Estimates, from a fitted model

Columns: ML-estimated refraction index; ML-estimated band gap [eV]
CaIF, 1.85 6.21
Rb2SmF5, 1.42 9.39
CaZr(BO3)2, 1.81 5.99
TaCl3O, 1.94 3.78
CoWH2SO7, 1.84 2.98
YSCl, 2.10 3.83
Mg3Sm2Si3O12, 1.76 6.87
CrH2PbN2F3, 1.97 2.57